We used a machine-learned model to estimate what the named method would give for every value below; these are not calculations or measurements. Some random noise has been added.

ML-predicted HSE06 total binding energy (energy released on assembling the neutral cluster from isolated neutral defects) for a vacancy decorated with two S and one Si on adjacent substitutional sites in diamond-cubic Ge (Fd-3m): 4.4 eV.
The predicted stepwise interstitial binding energy for an extra Cu atom between lattice sites bound to a monovacancy with one N substituted in its first shell in diamond-cubic Ge (Fd-3m) (remark: all defects neutral), using ML-predicted HSE06, is about 3.4 eV.
Within the ML-predicted HSE06 approximation, the interstitial-to-cluster binding energy for diamond-cubic Ge (Fd-3m) containing S at an interstitial site attached to the Si4V cluster (remark: all defects neutral) takes the value 3.43 eV.
Within ML-predicted HSE06, the association energy (energy cost of separating the pair) for neutral pair from neutral constituents for Pd on Ge's site next to interstitial Zr in diamond-cubic Ge (Fd-3m) comes to 1.93 eV.
According to ML-predicted HSE06, the binding energy (positive if they attract) (between neutral defects) for substitutional Li adjacent to the F interstitial (Li_Ge–Fᵢ) in diamond-cubic germanium (Fd3̄m) equals 1.9 eV.
The predicted binding energy (neutral defects, energy cost of separating the pair) for a vacancy of Ge next to Ni on Si's site in zinc-blende SiGe (F-43m, an ordered alloy), using ML-predicted HSE06, is 1.5 eV.
Q: What is the ML-predicted HSE06 binding energy Eb (> 0 is attractive) for neutral defects for Pd on Ge's site next to Ru on Si's site in zinc-blende SiGe (F-43m, an ordered alloy)? A: 0.4 eV.
ML-predicted HSE06 | Sn on Si's site next to interstitial H in zinc-blende SiGe (F-43m, an ordered alloy) | Eb for neutral pair from neutral constituents (isolated defects minus complex) | 0.4 eV
Question: For the vacancy-dopant cluster C2V in diamond cubic Si with an extra Au atom between lattice sites attached, what is the trapping energy (energy released when the neutral cluster binds one more neutral interstitial) in ML-predicted HSE06? Answer: about 5.12 eV.
ML-predicted HSE06 predicts the interstitial binding energy (relative to the existing neutral cluster and a distant neutral interstitial, positive if bound) for a vacant site bordered by three Zn in substitutional positions in diamond-cubic Ge (Fd-3m) after capturing H at an interstitial site to be about 2.0 eV.
In ML-predicted HSE06, the pair binding energy (neutral pair from neutral constituents, > 0 is attractive) associated with B on Si's site next to interstitial Ni in diamond cubic Si (Fd-3m) is 1.5 eV.
For Si-site Cr neighboring vanadium in an interstitial position in zinc-blende Si0.5Ge0.5 (ordered alloy), we find the ML-predicted HSE06 binding energy (positive if they attract) (between neutral defects) to be 2.6 eV.
Next is an extra Mo atom between lattice sites trapped by a vacancy whose nearest neighbours include one Te in diamond cubic elemental silicon, where ML-predicted HSE06 puts the interstitial detachment energy (cost of moving the added interstitial far from the cluster, all species neutral) at 3.2 eV.
Based on ML-predicted HSE06, the interstitial binding energy (relative to the existing neutral cluster and a distant neutral interstitial, positive if bound) for diamond-cubic germanium (#227) containing an interstitial Ta atom attached to a vacancy decorated with three Si on adjacent substitutional sites is estimated at about 3.75 eV.
We consider N on Si's site next to interstitial O in zinc-blende SiGe (F-43m, an ordered alloy), for which the ML-predicted HSE06 binding energy (positive if they attract) (between neutral defects) is about 1.40 eV.
